Machine-learning estimates, not calculations

At the ML-estimated r²SCAN+rVV10 level, NbN(101̄0) [P6̄m2] on a CaSe(100) [Fm3̄m] substrate (remark: this method failed a lab check: work of separation) shows a work of separation of 0.64 J/m².
At the ML-estimated r²SCAN+rVV10 level, the MgWO₄(010)–Na(110) interface (remark: this method failed a lab check: a work of adhesion's change between two substrates) shows a work of separation of 0.56 J/m².